# Machine-learning estimates for known or invented materials (not first-principles results)

ML-r²SCAN+rVV10 gives a film of Nd(0001) [P63/mmc] on CeO2(110) [Fm-3m] (remark: this method failed a lab check) an interface separation energy of 2.83 J/m². ML-r²SCAN+rVV10 with HSE06 band edges gives a film of NbGe2(0001) [P6222] on NaYS2(0001) [R-3m] (remark: this method failed a lab check) a barrier height Φ_Bn of 1.69 eV. ML-DFT-r2SCAN gives the Fe5IrSi2 (1 0 1) surface in P-4m2 a work function φ of 4.28 eV. ML-HSE06 with spin–orbit coupling predicts that the junction between In0.0625Al0.9375As and AlAs, strained to InAs0.3125P0.6875 (001) (remark: this method failed a lab check) has a VBO (In0.0625Al0.9375As relative to AlAs) of 0.03 eV. ML-r²SCAN+U predicts that HfV12P2O22 in P21/c has an effective mass (holes) of 16.7 mₑ. ML-DFT-r2SCAN gives MgHfPt2 in P4/mmm a formation energy from the elements of -1.03 eV per atom. ML-r²SCAN+rVV10 predicts that V9F3Nb3 in P21 has a formation energy from the elements of -0.73 eV per atom. ML-r²SCAN+rVV10 predicts that a neutral Se vacancy defect in Ba4As2Se in I-42d (Se-rich) has a formation energy E_f of 5.00 eV. ML-DFT-r2SCAN gives the FeSi-type TcSi (1 0 0) surface a work function φ of 4.45 eV. ML-r²SCAN+rVV10 gives Cu3VS4 in P-43m a formation energy from the elements of -0.69 eV per atom. ML-r²SCAN+U predicts that Sm2MnRuO6 in P21/c (remark: without LO-TO splitting) has a maximum zone-center phonon frequency (no LO-TO splitting) of 638 cm-1. ML-r²SCAN+rVV10 gives Sr6Ca6BiP7 in C2 a predicted E_g of 1.49 eV. ML-r²SCAN+rVV10 gives Re(0001) on TiSi-ended Ti5Si3(0001) (Mn5Si3 structure) (remark: this method failed a lab check) a work of interfacial separation per unit area of 4.40 J/m². ML-DFT-r2SCAN predicts that glassy Hf–Nb–Zr–O (19.4 at.% Hf, 9.5 at.% Nb, 2.9 at.% Zr and 68.3 at.% O) (remark: a learned potential made the glass) has a static dielectric constant of 20.6. ML-r²SCAN+rVV10 with HSE06 band edges predicts that Li substituting for Zn in defect chalcopyrite zinc aluminum telluride (in the growth that favours it most) (remark: further charges may be stable) has a formation energy with the Fermi level at midgap of -0.08 eV. ML-DFT-r2SCAN gives the CuScO (1 0 0) surface in P-1 a surface energy per unit area of 1.03 J/m².